Surrogate-model predictions

| crystal | space group | case | functional | remark | result |
|---|---|---|---|---|---|
| Hf0.5Zr0.5O2 in hafnia's polar orthorhombic form, with Hf and Zr in alternate (001) planes | - | Mn substituting for Hf and Ga occupying one Zr site on neighbouring sites | ML-predicted HSE06 | shallow levels aren't counted | transition level above valence band (+1/0) 0.89 eV |
| α-quartz SiO2 | P3221 | Te on O's site next to a vacancy of O | ML-HSE06 | - | binding energy associated with Te_O(0) + v_O(+2) → Te_O–v_O(+2) 1.9 eV |
| ZrO2 | - | 0 state of vacancy-mediated Si_O (V_O partner), tetragonal | ML-predicted HSE06 | - | migration barrier 2.37 eV |
| rutile TiO2 | - | V_O defect directly beside Ca on the Ti sublattice | surrogate HSE06 | - | binding energy for all-neutral constituents 5.55 eV |
| wurtzite AlN | P63mc | extra, interstitial sodium atom beside a scandium atom occupying an aluminum site | ML-HSE06 | - | equilibrium binding energy at the valence band's top 0.17 eV |
| 3C-SiC | - | nearest-neighbor pair of Bi in place of one Si atom and B in place of one C atom | ML-predicted HSE06 | - | complex binding energy for total charge 0 1.03 eV |
| monoclinic HfO2 | - | single Mn interstitial as a nearest neighbour of the Sr_Hf substitutional defect | ML-predicted HSE06 | - | binding energy for all-neutral constituents 5.15 eV |
| bixbyite In2O3 | - | interstitial Bi in charge state +5 | ML-predicted HSE06 | - | migration barrier 1.94 eV |
| Si3N4 | - | diffusing Pt interstitials carrying total charge +2, β-phase | ML-r2SCAN | - | migration barrier 0.7 eV |
| rutile SnO2 | - | Br in place of one O atom next to a C atom at an interstitial site | surrogate HSE06 | - | binding energy (positive if they attract) (between neutral defects) 0.16 eV |
| beta-Ga2O3 | C2/m | tantalum at a gallium site next to an oxygen interstitial | surrogate HSE06 | - | binding energy (positive if they attract) (Fermi level at the host's own trapped hole's level) -0.87 eV |
| wurtzite GaN | P63mc | As atom occupying a N site next to Hf replacing a Ga atom | estimated HSE06 | - | binding energy when E_F lies at the conduction band's bottom -0.17 eV |
| diamond cubic Si | - | Sn at a substitutional site paired with vanadium in an interstitial position | ML-predicted HSE06 hybrid DFT | - | binding energy for Sn$_{Si}^{×}$ + vanadium$_{i}^{•}$ → (Sn$_{Si}$–vanadium$_{i}$)$^{•}$ (energy released on pairing) 0.17 eV |
| α-Al2O3 | - | Ag occupying one Al site next to a single Lu atom replacing Al | ML-estimated HSE06 | shallow levels aren't counted | ε(0/-1) − E_V 1.39 eV |
| wurtzite ZnO | - | Ca_Zn-Hf_Zn pair | ML-estimated HSE06 | - | binding energy for all-neutral constituents 0.11 eV |
| molybdenite (MoS2) | P63/mmc | F_S-Ge_Mo pair | ML-HSE06 | - | E_B (neutral) 1.34 eV |
| diamond-cubic Ge | Fd-3m | extra C atom between lattice sites adjacent to the F interstitial | ML-predicted HSE06 | shallow levels aren't counted | 0/-1 thermodynamic level (from VBM) 0.47 eV |
| BN | F-43m | O_N-W_B complex | ML-estimated HSE06 | - | binding energy (positive if they attract) (between neutral defects) 2.96 eV |
| quartz-type GeO2 | - | nearest-neighbor pair of Y substituting for Ge and Fe at a Ge site | estimated HSE06 | - | neutral-state association energy 1 eV |
| ZrSiO4 (zirconium orthosilicate) | I41/amd | Ba substituting for Si paired with the vanadium interstitial | ML-estimated HSE06 hybrid DFT | shallow levels aren't counted | (+/0) level relative to the valence band maximum 3.22 eV |
| rhombohedral LaAlO3 | - | complex of substitutional Ti on the Al site and an interstitial Fe atom at nearest-neighbour separation | estimated HSE06 | - | binding energy for E_F pinned at mid-gap 0 eV |
| hexagonal La2O3 | P-3m1 | Li at an interstitial site directly beside Se at a site normally held by O | estimated HSE06 | shallow levels aren't counted | ε(+1/-1) above the valence band maximum 4.95 eV |
| cubic calcium difluoride | - | vacant Ca site next to vanadium at an interstitial site | estimated HSE06 | shallow levels aren't counted | transition level below conduction band (+1/0) 8.11 eV |
| litharge-type SnO | - | Ge on Sn's site next to Li on Sn's site | estimated HSE06 | - | neutral-state association energy 0.04 eV |